Mg₁₄MnV₂GaO₁₈ (C2/c, no. 15) by ML-r2SCAN+U → elastic modulus c13 92 GPa
Gd₂Sc₂SnPO₁₀ (P1, no. 1) by ML-r2SCAN → calculated density 5.82 g/cm3
Sr₂Ca₃Au₄ (P2₁/c, no. 14) by ML-r2SCAN → visible light transmittance of a 10 nm film 44.7 %
Sm₂Nb₂In₂SnO₁₂ (R3, no. 146) by ML-r2SCAN → effective g33 along the optimum direction 61 mV m/N
CuMnO₃ (Imm2, no. 44) by ML-r2SCAN → atomic volume 9.97 Å3/atom
CrCuGeAu₂S₄ (P2₁/m, no. 11) by ML-r2SCANh → predicted smallest direct band-gap energy Eg,dir 1.49 eV
monoclinic InNbO₄ (110) with an orthorhombic perovskite NaMgF₃ (001) overlayer, coincidence cell 2 by ML-r2SCAN+rVV10 → potential step due to the interface dipole -0.41 eV
IrPdZnIn (F-43m, no. 216) by ML-r2SCAN → interband imaginary permittivity ε″ at 1 eV 20.2
Li₅Al₆ (Immm, no. 71) by ML-r2SCAN → reflectivity (450 nm) 68.7 %
Rb₂Na₁₄Hf₃O₁₄ (P2₁/m, no. 11), 300 K by ML-r2SCAN → ρc_v 2.33 MJ/(m³ K)
LaHfCo₂ (P4₂/mmc, no. 131) by ML-r2SCAN → Debye temperature TD 241 K
CsTa3Se3 (P63/m) by ML-r2SCAN → total density of states (TDOS) at EF 0.272 per eV per atom